Estimates from a network trained on simulations for real and hypothetical materials:

According to ML-DFT (r2SCAN), Ca on La's site in La2O3 in P-3m1 (remark: further charges may be stable) has a transition level above valence band (0/-1) of 0.73 eV.
According to ML-r2SCAN with HSE06 band edges, Se_O in PtSm₂ZnO₅ in P4/mbm (remark: further charges may be stable; 4f levels left out) has a transition level above valence band (0/-1) of 2.82 eV.